{"formula": "Fr₆SCl₄", "sg": "P1", "xc": "ML-HSE06", "estimated energy gap [eV]": 2.68}